## Cu3Au(111) on Hf-ended orthorhombic perovskite-type strontium hafnate (010)
ML-r²SCAN+rVV10 with HSE06 band edges results
Schottky barrier height for electrons: 2.70 eV